ML estimates for real and hypothetical materials.

the GaTe₃Y(010) surface in Cmc2₁ was studied in ML-DFT-r2SCAN, where its VBM depth below vacuum equals 5.5 eV. Within ML-DFT-r2SCAN, the Ba₂F₂O(010) surface in Ibam is found to have a VBM depth below vacuum of 3.8 eV.